ML-r2SCAN+rVV10 gives V4C3S2 (P-3m1) a ħω_p of 2.70 eV.

ML-r²SCAN gives Ba3Ta5Al13Au3 (I-4m2) a ħω_p of 2.30 eV.

ML-r²SCAN predicts that Ba6Zn2As9Rh12Au (P-62m) has a ħω_p of 2.65 eV.

ML-r²SCAN predicts that Sn4RhFe (I422) has a ħω_p of 2.93 eV.

ML-r²SCAN gives Mg2Sc2Y3 (Cmmm) a ħω_p of 2.21 eV.

ML-r²SCAN gives Ni13Ga3Ge6 (P3121) a ħω_p of 2.35 eV.

ML-r²SCAN gives Ir3Co2Al39Ti4 (P-3m1) a ħω_p of 2.74 eV.

ML-r²SCAN gives CsRbTbIn6 (P3m1) a ħω_p of 2.75 eV.

ML-r²SCAN predicts that Nd2Rh2Al (Fdd2) has a ħω_p of 2.23 eV.

ML-r²SCAN gives Co2VSi (Fm-3m) a ħω_p of 3.15 eV.

ML-r²SCAN predicts that orthorhombic RuB2 has a ħω_p of 3.81 eV.

ML-r²SCAN predicts that GaHfPt2 (P6_3/mmc) has a ħω_p of 4.52 eV.

ML-r2SCAN, from the Fermi surface gives LaNi3Si4 (Pm) a ⟨ħω_p⟩ of 4.20 eV.

ML-r²SCAN gives GaZr11N7 (P-1) a ħω_p of 2.57 eV.

ML-r²SCAN gives Ni2SrGe10 (Fmmm) a ħω_p of 4.45 eV.

ML-r²SCAN predicts that Ta6Au3La2 (P-62m) has a ħω_p of 2.57 eV.